We used a machine-learned model to estimate what the named method would give for every value below; these are not calculations or measurements. Some random noise has been added.

With ML-predicted HSE06 hybrid DFT, the interstitial binding energy (relative to the existing neutral cluster and a distant neutral interstitial, positive if bound) for the vacancy-dopant cluster Te3V in Ge with an interstitial Au atom attached is about 2.1 eV.
ML-predicted HSE06 hybrid DFT association energy (positive = bound) for neutral defects for a complex of vanadium on a lattice site and interstitial nitrogen in Si: 2.74 eV.
In the ML-predicted HSE06 hybrid DFT description of the complex formed when one S atom in an interstitial position joins the vacancy-centred Bi2V cluster in Ge (remark: all defects neutral), the stepwise interstitial binding energy is 2.05 eV.
For the Li_i–F_Ge pair in germanium (Ge), ML-predicted HSE06 hybrid DFT gives the binding energy of the complex (positive if bound) for neutral defects as 1.8 eV.
According to ML-predicted HSE06 hybrid DFT, the E_bind (neutral defects, isolated defects minus complex) for interstitial Fe next to interstitial Li in diamond-cubic Ge (Fd-3m) equals about 1.03 eV.
[ML-predicted HSE06 hybrid DFT] The pairing energy (neutral defects, energy released on pairing) for the complex formed by a Fe atom occupying a Si lattice site and a F atom occupying a Ge lattice site in zinc blende Si0.5Ge0.5 (F-43m, ordered alloy structure) is about 2.38 eV.
Q: What is the ML-predicted HSE06 hybrid DFT attachment energy (one extra neutral interstitial joining a neutral cluster, positive if bound) for interstitial Pd bound to a vacant site bordered by four Mg in substitutional positions in diamond-cubic germanium? A: 2.3 eV.
For a Mg–H defect pair (Mg_Si–H_Si) in zincblende SiGe (F-43m, cubic, alloy in an ordered configuration), we find the ML-predicted HSE06 hybrid DFT binding energy (positive if they attract) (between neutral defects) to be 1.32 eV.
Method: ML-predicted HSE06 hybrid DFT; property: binding energy of the complex for neutral defects (positive if bound); structure: Re on Si's site next to interstitial N in zinc-blende SiGe (F-43m, an ordered alloy); value: 2.09 eV.
As for a vacancy with three Se and one Zn on neighbouring lattice sites in diamond-cubic Ge (Fd-3m) (remark: all defects neutral), the cumulative binding energy with ML-predicted HSE06 hybrid DFT comes out at 7.3 eV.
For a system consisting of an extra Li atom between lattice sites held at the N3V cluster in diamond cubic silicon, the ML-predicted HSE06 hybrid DFT interstitial binding energy (relative to the existing neutral cluster and a distant neutral interstitial, positive if bound) is about 2.3 eV.
Modelling the complex formed when interstitial Pt joins a vacancy decorated with two Sn on adjacent substitutional sites in α-germanium (remark: all defects neutral) with ML-predicted HSE06 hybrid DFT, one finds that the stepwise interstitial binding energy is 3.20 eV.
Q: What is the ML-predicted HSE06 hybrid DFT pairing energy (positive if bound) for neutral defects for the Co–P complex (CoGe–PGe) in zinc blende Si0.5Ge0.5 (F-43m, modeled as an ordered alloy)? A: 1.6 eV.
For the S–P complex (S_i–P_Si) in diamond cubic Si (Fd-3m, No. 227), we find the ML-predicted HSE06 hybrid DFT binding energy (positive if they attract) (between neutral defects) to be 0.7 eV.
